crystal  symmetry  system  functional  remark  transition level above valence band (0/-1) [eV]
Cs₆Na₉Ga₅P₁₀ (cesium sodium gallium phosphide)  No. 186  Li_{P} defect  ML-DFT-HSE06  further charges may be stable  0.94